Properties predicted by machine learning for real and hypothetical materials (not simulated directly).

Q: What does ML-HSE06 + SOC give for the Zn0.3125Cd0.6875Se/In0.75Al0.25As interface, pseudomorphic on InP(110) (remark: this method failed a lab check)?
A: The valence band offset of Zn0.3125Cd0.6875Se with respect to In0.75Al0.25As is -0.79 eV.

Q: What does ML-HSE06 + SOC give for the In0.375Al0.0625Ga0.5625As0.25P0.75/In0.0625Al0.9375As interface, pseudomorphic on GaAs(001) (remark: this method failed a lab check)?
A: The valence band offset of In0.375Al0.0625Ga0.5625As0.25P0.75 with respect to In0.0625Al0.9375As is 0.13 eV.

Q: What does ML-HSE06 + SOC give for GaAs/In0.25Al0.25Ga0.5As0.3125P0.6875 on In0.25Al0.75As(001) (remark: this method failed a lab check)?
A: The valence band offset of GaAs with respect to In0.25Al0.25Ga0.5As0.3125P0.6875 is 0.38 eV.

Task: estimate the ML-HSE06 + SOC result for the Ge0.875Sn0.125/GaAs interface, pseudomorphic on Ge(110) (remark: this method failed a lab check).
Answer: valence band offset of Ge0.875Sn0.125 with respect to GaAs 0.86 eV

Q: What does ML-HSE06 + SOC give for Si0.6875Ge0.1875Sn0.125/Si0.84375Ge0.15625 on GaAs(001) (remark: this method failed a lab check)?
A: The valence band offset of Si0.6875Ge0.1875Sn0.125 with respect to Si0.84375Ge0.15625 is 0.16 eV.

Q: What does ML-HSE06 + SOC give for In0.5Al0.1875Ga0.3125As/In0.25Al0.75As0.8125Sb0.1875 on GaAs0.875Sb0.125(001) (remark: this method failed a lab check)?
A: The valence band offset of In0.5Al0.1875Ga0.3125As with respect to In0.25Al0.75As0.8125Sb0.1875 is 0.02 eV.

Q: What does ML-HSE06 + SOC give for the Al0.25Ga0.75As0.1875P0.8125/GaP0.875Sb0.125 interface, pseudomorphic on In0.25Ga0.75P(110) (remark: this method failed a lab check)?
A: The valence band offset of Al0.25Ga0.75As0.1875P0.8125 with respect to GaP0.875Sb0.125 is -0.35 eV.

Q: What does ML-HSE06 + SOC give for the In0.8125Al0.125Ga0.0625As/In0.1875Ga0.8125As0.125Sb0.875 interface, pseudomorphic on In0.875Al0.125As(001) (remark: this method failed a lab check)?
A: The valence band offset of In0.8125Al0.125Ga0.0625As with respect to In0.1875Ga0.8125As0.125Sb0.875 is -0.70 eV.

Q: What does ML-HSE06 + SOC give for the In0.5625Al0.0625Ga0.375As/In0.375Al0.625As interface, pseudomorphic on In0.375Al0.625As(001) (remark: this method failed a lab check)?
A: The valence band offset of In0.5625Al0.0625Ga0.375As with respect to In0.375Al0.625As is 0.33 eV.

Task: estimate the ML-HSE06 + SOC result for InAs/In0.0625Al0.9375Sb on InP(001) (remark: this method failed a lab check).
Answer: valence band offset of InAs with respect to In0.0625Al0.9375Sb -0.38 eV

Task: estimate the ML-HSE06 + SOC result for the Al0.75Ga0.25As0.625Sb0.375/InAs interface, pseudomorphic on GaSb(001) (remark: this method failed a lab check).
Answer: valence band offset of Al0.75Ga0.25As0.625Sb0.375 with respect to InAs 0.14 eV

Task: estimate the ML-HSE06 + SOC result for the Zn0.5625Cd0.4375S0.625Te0.375/AlAs interface, pseudomorphic on InP(001) (remark: this method failed a lab check).
Answer: valence band offset of Zn0.5625Cd0.4375S0.625Te0.375 with respect to AlAs -0.18 eV